Q: What does ML-r2SCAN meta-GGA give for a neutral Sc vacancy in Sc3GaN (Pm-3m) (Sc-rich)?
A: The change of net moment is 0.0 μB.